Surrogate-model predictions

- I4/mmm Na2HgO2(001) on P42/mnm SnO2(101): surrogate r2SCAN+rVV10 work per unit area to separate the interface into two free surfaces 0.52 J/m²
- P-3m1 Zr5Te6(10-10)/Pmn21 Cu2ZnSiS4(010): surrogate r2SCAN+rVV10 (remark: this method failed a lab check: work of separation) work per unit area to separate the interface into two free surfaces 0.41 J/m²
- P42/mnm V8N(100)/Fm-3m NaCl(100): surrogate r2SCAN+rVV10 (remark: this method failed a lab check: work of separation) work per unit area to separate the interface into two free surfaces 0.56 J/m²
- Fd-3m NdMg2(100)/Fm-3m HfN(100): surrogate r2SCAN+rVV10 work per unit area to separate the interface into two free surfaces 1.9 J/m²
- P4/mmm Ba2Nb5O9(001)/Fm-3m KH(100): surrogate r2SCAN+rVV10 (remark: this method failed a lab check: work of separation) work per unit area to separate the interface into two free surfaces 1.79 J/m²
- Fd-3m ZrW2(110)/Fm-3m DyH2(110): surrogate r2SCAN+rVV10 work per unit area to separate the interface into two free surfaces 3.03 J/m²
- I4/mcm TiSb2(112)/P-3m1 CaZn2P2(0001): surrogate r2SCAN+rVV10 (remark: this method failed a lab check: work of separation) work per unit area to separate the interface into two free surfaces 0.86 J/m²
- I4/mcm Fe2B(101)/P6422 TaSi2(0001): surrogate r2SCAN+rVV10 work per unit area to separate the interface into two free surfaces 4.39 J/m²